Rough figures, taken from calculations and perturbed at random

crystal & case & functional & remark & complex binding energy for neutral defects (energy cost of separating the pair) [eV] \\
\hline
zinc-blende carborundum & O-vacancy pair (O$_\text{C}$–V$_\text{Si}$) & approximate HSE06 & v_Si can rearrange into a lower defect & 5.72 \\